AcTeCl (space group P4/nmm, tetragonal) by ML-r2SCAN and r2SCAN+rVV10 → ε_∞ 6.28
Sr6BiSb2As (space group P2_1/c, monoclinic) by ML-HSE06 → ε_∞ 7.73
Mg4FeS5 (space group R-3m) by ML-r²SCAN → electronic contribution to the dielectric constant from r2SCAN 5.89
CaSF (space group Immm, orthorhombic) by ML-r²SCAN → electronic contribution to the dielectric constant from r2SCAN 3.44
Y2S3 (space group P-1, triclinic) by ML-HSE06 → ε_∞ 5.32
Nb2O5 (space group Pba2, orthorhombic) by ML-r²SCAN → ε_∞ 5.19
LiPO2 (space group P-1, triclinic) by ML-r2SCAN and r2SCAN+rVV10 → ε_∞ 3.02
Zn4(P2S6)3 (space group C2/m, monoclinic) by ML-HSE06 → ε_∞ 4.65
In4Ga2Cu4Se11 (space group Cm, monoclinic) by ML-r²SCAN → electronic contribution to the dielectric constant from r2SCAN 9.9
Lu5C2Cl9 (space group P-1) by ML-r2SCAN and r2SCAN+rVV10 → ε_∞ 4.02
Be3TeO2 (space group Cmc2_1, orthorhombic) by ML-r²SCAN → electronic contribution to the dielectric constant from r2SCAN 4.68
CaGe3S4 (space group Cmcm) by ML-r²SCAN → ε_∞ 13.1
Ba9Mn8Ga2P2O30 (space group P-1) by ML-r2SCAN+U and HSE06 → ε_∞ 3.79
Mg9Sc3Si2GeN13 (space group P21) by ML-r²SCAN → electronic contribution to the dielectric constant from r2SCAN 4.96
MgBeSiO4 (space group Cm) by ML-r²SCAN → ε_∞ 2.64
CrSO4·H2O (space group C2/c) by ML-r2SCAN+U and HSE06 → ε_∞ 2.67
IrRhO3 (space group P21/c) by ML-PBEsol+U → ε_∞ 15.8
KGaMgCl6 (space group P312) by ML-HSE06 → ε_∞ 2.60
MnNiGeO4 (space group P21/c) by ML-HSE06 → ε_∞ 3.88
GdCu3Fe4O12 (space group Im-3, cubic) by ML-r2SCAN+U and HSE06 → ε_∞ 7.76
C14H20O5 (space group P2_1, monoclinic) by ML-HSE06 → ε_∞ 2.45
Rb3Ta3O6(BO3)2 (space group P4/nmm, tetragonal) by ML-r²SCAN → ε_∞ 3.90
Sr2La2O2Te3 (space group C2/m, monoclinic) by ML-HSE06 → ε_∞ 5.78
BeF2 (space group Ibam, orthorhombic) by ML-HSE06 → ε_∞ 1.86
Ba3Sc2MoO9 (space group P-3m1, trigonal) by ML-r2SCANh → ε_∞ 4.61
As2Bi2O9 (space group Cc, monoclinic) by ML-HSE06 → ε_∞ 3.91
SbCoO(AsO4) (space group Cmce, orthorhombic) by ML-r2SCAN+U and HSE06 → ε_∞ 3.91
Ni2ScNbO6 (space group R3) by ML-r2SCAN+U and HSE06 → ε_∞ 4.75
Cs4UO2(CO3)3 (space group C2/c, monoclinic) by ML-r2SCAN+U and HSE06 → ε_∞ 2.53
spinel ZnCo2O4 by ML-HSE06 → ε_∞ 5.22
Pb3Sc4O12 (space group R3, rhombohedral) by ML-r²SCAN → ε_∞ 5.39
Sr2TiO4 (space group Fddd) by ML-HSE06 → ε_∞ 3.09